Machine-learning estimates for possibly hypothetical materials

crystal & method & remark & electron barrier from the first layer into the second [eV] \\
\hline
Al0.125Ga0.875As/In0.125Al0.875As on GaAs0.75Sb0.25(110) & ML-HSE06 with spin–orbit coupling & this method failed a lab check & 0.42 \\
CdS0.625Te0.375/In0.5625Al0.4375P heterojunction (substrate: In0.4375Ga0.5625As(001)) & ML-HSE06 with spin–orbit coupling & this method failed a lab check & 0.65 \\
Zn0.75Mg0.25S0.625Se0.375/Zn0.0625Cd0.25Mg0.6875Se on AlP(001) & ML-HSE06 with spin–orbit coupling & this method failed a lab check & -0.30 \\
In0.875Al0.125As/Al0.4375Ga0.5625As0.0625Sb0.9375 on GaAs0.875Sb0.125(001) & ML-HSE06 with spin–orbit coupling & this method failed a lab check & 0.65 \\
In0.4375Ga0.5625As0.1875P0.8125/GaP on Al0.5Ga0.5P(110) & ML-HSE06 with spin–orbit coupling & this method failed a lab check & 0.37 \\
In0.3125Al0.6875As0.125Sb0.875/InAs heterojunction (substrate: GaSb(001)) & ML-HSE06 with spin–orbit coupling & this method failed a lab check & -1.41 \\
In0.3125Al0.6875As0.5P0.5/Zn0.25Mg0.75S heterojunction (substrate: GaAs(001)) & ML-HSE06 with spin–orbit coupling & this method failed a lab check & 0.16 \\
Al0.5625Ga0.4375As0.625Sb0.375/In0.125Al0.875As0.4375Sb0.5625 heterojunction (substrate: AlAs0.4375Sb0.5625(110)) & ML-HSE06 with spin–orbit coupling & this method failed a lab check & 0.17 \\
In0.75Ga0.25As/In0.125Al0.875As heterojunction (substrate: GaSb(001)) & ML-HSE06 with spin–orbit coupling & this method failed a lab check & 0.88 \\
InP/Ge on GaAs(001) & ML-HSE06 with spin–orbit coupling & this method failed a lab check & 0.09 \\
Si0.65625Ge0.34375/Sn on Si0.25Ge0.75(001) & ML-HSE06 with spin–orbit coupling & this method failed a lab check & 0.33 \\
Hg0.4375Mg0.5625Se/AlSb heterojunction (substrate: InP(001)) & ML-HSE06 with spin–orbit coupling & this method failed a lab check & 0.97 \\
In0.625Al0.375As0.9375P0.0625/Al0.375Ga0.625As0.375Sb0.625 heterojunction (substrate: GaAs(001)) & ML-HSE06 with spin–orbit coupling & this method failed a lab check & 0.33 \\
In0.625Ga0.375As0.6875P0.3125/In0.75Al0.25As0.4375P0.5625 heterojunction (substrate: InP(001)) & ML-HSE06 with spin–orbit coupling & this method failed a lab check & 0.36 \\
ZnS0.3125Te0.6875/AlSb heterojunction (substrate: GaAs(001)) & ML-HSE06 with spin–orbit coupling & this method failed a lab check & -0.34 \\
In0.1875Ga0.8125As0.25Sb0.75/Al0.875Ga0.125Sb heterojunction (substrate: GaSb(001)) & ML-HSE06 with spin–orbit coupling & this method failed a lab check & 0.79 \\
In0.3125Al0.6875As0.375Sb0.625/AlAs0.375Sb0.625 heterojunction (substrate: InP(001)) & ML-HSE06 with spin–orbit coupling & this method failed a lab check & -0.09 \\
In0.0625Ga0.9375As/Al0.1875Ga0.8125As heterojunction (substrate: GaP0.25Sb0.75(001)) & ML-HSE06 with spin–orbit coupling & this method failed a lab check & 0.22 \\
GaSb/Al0.125Ga0.875As0.375Sb0.625 heterojunction (substrate: GaSb(110)) & ML-HSE06 with spin–orbit coupling & this method failed a lab check & -0.42 \\
In0.25Al0.6875Ga0.0625N/Al0.5Ga0.5N heterojunction (substrate: AlN(0001)) & ML-HSE06 with spin–orbit coupling & this method failed a lab check & 0.70 \\
In0.1875Ga0.8125As0.6875Sb0.3125/AlAs0.125Sb0.875 heterojunction (substrate: InAs(001)) & ML-HSE06 with spin–orbit coupling & this method failed a lab check & 1.04 \\
Si0.125Ge0.78125Sn0.09375/Si0.09375Ge0.875Sn0.03125 on Ge(001) & ML-HSE06 with spin–orbit coupling & this method failed a lab check & -0.01 \\
Zn0.75Cd0.25S0.5Te0.5/Al0.375Ga0.625P0.9375Sb0.0625 on In0.625Ga0.375P(110) & ML-HSE06 with spin–orbit coupling & this method failed a lab check & -0.05 \\
In0.125Al0.25Ga0.625As/Al0.625Ga0.375As0.6875P0.3125 heterojunction (substrate: GaP0.75Sb0.25(001)) & ML-HSE06 with spin–orbit coupling & this method failed a lab check & 0.00 \\
MgSe/Al0.5625Ga0.4375As0.0625Sb0.9375 heterojunction (substrate: AlSb(001)) & ML-HSE06 with spin–orbit coupling & this method failed a lab check & 0.15 \\
In0.1875Ga0.8125Sb/In0.4375Al0.5Ga0.0625As heterojunction (substrate: In0.75Al0.25As(001)) & ML-HSE06 with spin–orbit coupling & this method failed a lab check & -0.28 \\
In0.5625Al0.0625Ga0.375As/In0.625Ga0.375P on GaAs(001) & ML-HSE06 with spin–orbit coupling & this method failed a lab check & 0.40 \\
InP/AlAs0.125P0.25Sb0.625 heterojunction (substrate: InP(001)) & ML-HSE06 with spin–orbit coupling & this method failed a lab check & 0.53 \\
In0.25Ga0.75As0.1875Sb0.8125/In0.8125Ga0.1875As0.8125Sb0.1875 heterojunction (substrate: GaSb(001)) & ML-HSE06 with spin–orbit coupling & this method failed a lab check & -0.54 \\
In0.125Al0.375Ga0.5P/Zn0.875Mg0.125S heterojunction (substrate: GaP(001)) & ML-HSE06 with spin–orbit coupling & this method failed a lab check & 0.18 \\
Zn0.5Cd0.5S/AlP0.625Sb0.375 heterojunction (substrate: Si0.5Ge0.5(001)) & ML-HSE06 with spin–orbit coupling & this method failed a lab check & 0.31 \\
GaAs0.375P0.625/In0.0625Ga0.9375As0.875P0.125 on InP(001) & ML-HSE06 with spin–orbit coupling & this method failed a lab check & -0.21 \\